Surrogate-model predictions

- tetragonal MnF2(100) grown on trigonal GaPO4(0001): ML-r²SCAN+rVV10 work of separation 0.93 J/m²
- Fd-3m LaPt2(110) on P-43m Cu3NbSe4(100): ML-r²SCAN+rVV10 (remark: this method failed a lab check: work of separation) work of separation 1.66 J/m²
- cubic Ba3SnO(111) grown on rhombohedral Bi(0001): ML-r²SCAN+rVV10 work of separation 1.04 J/m²
- tetragonal Fe2B(101) grown on monoclinic Ni3Sn4(20-1): ML-r²SCAN+rVV10 work of separation 3.28 J/m²